# Surrogate-model predictions

Mg$_{3}$Cr$_{3}$Ge$_{4}$Sb$_{2}$Pd$_{3}$ (P4/nmm) | ML-r2SCAN | LSPR quality factor −ε′/ε″ (λ = 633 nm) 0.07
Y$_{2}$Mg$_{6}$CuNiPd$_{8}$ (F$\bar{4}$3m) | ML-r2SCAN | LSPR quality factor −ε′/ε″ (λ = 633 nm) 0.73
CaLaY$_{2}$As$_{2}$ (P$\bar{3}$m1) | ML-r2SCAN | LSPR quality factor −ε′/ε″ (λ = 633 nm) 0.01
La4ScPtIn2 (Imma) | ML-r2SCAN | LSPR quality factor −ε′/ε″ (λ = 633 nm) 0.19
Sc$_{5}$Mn$_{4}$In$_{2}$Pd$_{7}$Pt$_{6}$ (Immm) | ML-r2SCAN | LSPR quality factor −ε′/ε″ (λ = 633 nm) 0.07
Ca$_{2}$SnS (P4/mmm) | ML-r2SCAN+rVV10 | LSPR quality factor −ε′/ε″ (λ = 633 nm) 0.79
La$_{2}$Pt$_{3}$P (Fmmm) | ML-r2SCAN | LSPR quality factor −ε′/ε″ (λ = 633 nm) 0.10
La14AlIn35Ga7W2 (Amm2) | ML-r2SCAN | LSPR quality factor −ε′/ε″ (λ = 633 nm) 0.19
FePdAgHf (F$\bar{4}$3m) | ML-r2SCAN | LSPR quality factor −ε′/ε″ (λ = 633 nm) 0.29
V$_{3}$CrCoB$_{4}$Ru$_{3}$ (P4/mmm) | ML-r2SCAN | LSPR quality factor −ε′/ε″ (λ = 633 nm) 0.01
Mo$_{2}$Nb$_{2}$AuC$_{3}$ (P6$_{3}$/mmc) | ML-r2SCAN | LSPR quality factor −ε′/ε″ (λ = 633 nm) 0.09
Sr$_{21}$Ag$_{7}$PdAu (P$\bar{6}$2c) | ML-r2SCAN | LSPR quality factor −ε′/ε″ (λ = 633 nm) 1.26
Ta$_{2}$Ti$_{7}$GaMoRu$_{7}$ (P4mm) | ML-r2SCAN | LSPR quality factor −ε′/ε″ (λ = 633 nm) 0.00
MnFe$_{2}$CoBe$_{8}$ (P$\bar{4}$m2) | ML-r2SCAN | LSPR quality factor −ε′/ε″ (λ = 633 nm) 0.08
HfZr$_{5}$Si$_{6}$ (C2/m) | ML-r2SCAN | LSPR quality factor −ε′/ε″ (λ = 633 nm) 0.00
Mg2PtGe2 (C2/m) | ML-r2SCAN | LSPR quality factor −ε′/ε″ (λ = 633 nm) 0.02
Sc$_{2}$Mg$_{2}$Ga$_{2}$AuIn (P3m1) | ML-r2SCAN | LSPR quality factor −ε′/ε″ (λ = 633 nm) 0.03
TiNi6Pd (P4/mmm) | ML-r2SCAN | LSPR quality factor −ε′/ε″ (λ = 633 nm) 0.30
Mg$_{3}$Sc$_{2}$Zn$_{2}$ (Cmmm) | ML-r2SCAN | LSPR quality factor −ε′/ε″ (λ = 633 nm) 0.67
Sn6TeSe5 (C2/m) | ML-r2SCAN+rVV10 | LSPR quality factor −ε′/ε″ (λ = 633 nm) 0.00
Mg$_{5}$Te$_{3}$ (P6$_{3}$/mcm) | ML-r2SCAN | LSPR quality factor −ε′/ε″ (λ = 633 nm) 0.05
YNiPt (P6$_{3}$/mmc) | ML-r2SCAN | LSPR quality factor −ε′/ε″ (λ = 633 nm) 0.07
CaAuMn (C2/m) | ML-r2SCAN | LSPR quality factor −ε′/ε″ (λ = 633 nm) 0.29
Mg$_{2}$In$_{7}$Si (P$\bar{4}$m2) | ML-r2SCAN | LSPR quality factor −ε′/ε″ (λ = 633 nm) 1.25